Estimated by a model fitted to DFT

compound, space group, case, method, remark, result
HfO2, Pca21, 1NN complex of the F_O substitutional defect with Lu substituting for Hf, ML-predicted HSE06, shallow levels aren't counted, transition level above valence band (0/-2) 5.62 eV
α-Al2O3, -, Y_Al-Mn_i complex, surrogate HSE06, shallow levels aren't counted, transition level above valence band (+1/0) 5.34 eV